A fitted model's guesses:

1. Ga$_3$IrHo (#221): ML-r²SCAN room-temperature resistivity 42.1 μΩ cm
2. CuRh$_2$Mg (#12): ML-r²SCAN room-temperature resistivity 14.3 μΩ cm
3. Be7Ga6B15 (Pmmn): ML-r²SCAN room-temperature resistivity 12.1 μΩ cm
4. Al$_6$TaSc$_{11}$ (#227): ML-GGA-PBEsol room-temperature resistivity 211 μΩ cm
5. Ca2ZnSb2 (Ibam): ML-GGA-PBEsol room-temperature resistivity 74 μΩ cm
6. NbCu8Te2Se4 (R-3m): ML-r²SCAN room-temperature resistivity 98 μΩ cm
7. Ga$_5$TiMg$_2$Ca$_{10}$ (#162): ML-r²SCAN room-temperature resistivity 114 μΩ cm
8. Au$_4$CaSb (#216): ML-r²SCAN room-temperature resistivity 75 μΩ cm
9. Pd$_8$Mo$_6$Ni$_2$In$_3$Sr$_3$ (#166): ML-r²SCAN room-temperature resistivity 97 μΩ cm
10. GaCuSr$_2$Si$_2$ (#69): ML-GGA-PBEsol room-temperature resistivity 55 μΩ cm
11. FeSr (#221): ML-r²SCAN room-temperature resistivity 42.1 μΩ cm
12. AcSi (Cmcm): ML-r²SCAN room-temperature resistivity 46.2 μΩ cm